Estimated by a model fitted to DFT

{"formula": "Pr (0001) on an Er (0001) substrate", "xc": "ML-estimated r2SCAN+rVV10", "work of separation [J/m²]": 2.2}
{"formula": "Si2N2O (110) on a BeO (0001)A substrate", "xc": "ML-estimated r2SCAN+rVV10", "work of separation [J/m²]": 2.4}
{"formula": "I41/amd Mo2N(001) on R-3m RbLaS2(0001)", "xc": "ML-estimated r2SCAN+rVV10", "remark": "this method failed a lab check: work of separation", "work of separation [J/m²]": 0.3}
{"formula": "ScRh3 (111) on an Os (10-11) substrate", "xc": "ML-estimated r2SCAN+rVV10", "work of separation [J/m²]": 5.6}